Neither calculated nor measured, every value below is a machine-learned model's estimate of what the named method would find. Some random noise has been added.

Turning to interstitial N at the interface that Ge(001) forms with RhSi (FeSi type) (remark: an idealized interface), the ML-r2SCAN energy of segregation (dopant at the optimal interface site minus dopant in the semiconductor) amounts to -2.3 eV.
Note that the ML-r2SCAN best-site segregation energy (interface minus semiconductor interior) for an extra S atom between lattice sites in the interfacial region of Nb3Pt/Si(110) (remark: an idealized interface) is about -2.0 eV.
System: an interstitial Cu atom at an interface site in the Ta3Sn (relaxed from COD 4123983)/Si(111) stack (remark: an idealized interface); functional: ML-r2SCAN; segregation energy (best interface site versus semiconductor bulk, negative values favour pile-up): -2.10 eV.
Within the ML-r2SCAN approximation, the interfacial segregation energy for Al on a host lattice site placed at the Tm-on-SiGe(001) interface (remark: an idealized interface) takes the value about -1.0 eV.
Q: What is the ML-r2SCAN segregation energy (best interface site versus semiconductor bulk, negative values favour pile-up) for one Ta atom in an interstitial position at the plane of contact between a-Al2Mg2O5 and Si(001) (remark: an idealized interface; a learned potential made the glass)? A: -0.2 eV.
At the ML-r2SCAN level, the segregation energy (final minus initial energy as the dopant leaves the semiconductor interior for the best interface site) for an extra Hf atom between lattice sites located at the Si(111)/Ta2Ni boundary (remark: an idealized interface) is -3.3 eV.
Density functional theory with ML-r2SCAN puts the segregation energy (best interface site versus semiconductor bulk, negative values favour pile-up) for one Pd atom in an interstitial position at the interface of Si(001) with an overlayer of Sb (arsenic type) (remark: an idealized interface) at about -0.94 eV.
In the ML-r2SCAN description of a single Co interstitial located at the Ge(111)/TaSi2 (CrSi2 type) boundary (remark: an idealized interface), the segregation energy (best interface site versus semiconductor bulk, negative values favour pile-up) is -2.7 eV.
At the ML-r2SCAN level, the segregation energy for the Ru_i defect at the boundary between SiGe(001) and a film of Sb (arsenic type) (remark: an idealized interface) is about -1.8 eV.
The entry for Ru at an interstitial site at an interface site in the Hf3Si2 (U3Si2 type)/Si(111) stack (remark: an idealized interface) records the ML-r2SCAN energy of segregation (dopant at the optimal interface site minus dopant in the semiconductor) as -2.8 eV.
The bulk-to-interface transfer energy (dopant energy at the best interface site minus that in the semiconductor) for the NiP3/Si(110) heterointerface hosting an extra Li atom between lattice sites (remark: an idealized interface), according to ML-r2SCAN, is about -0.5 eV.
Note on the Sb/Si(001) interface with In substituting for Si (remark: an idealized interface): interface segregation energy (lowest-energy interface site minus semiconductor bulk site) with ML-r2SCAN is about -1.1 eV.
ML-r2SCAN predicts the best-site segregation energy (interface minus semiconductor interior) for the ZrGa (relaxed from COD 1522708)/Si(110) heterointerface hosting the Au interstitial (remark: an idealized interface) to be -2.7 eV.
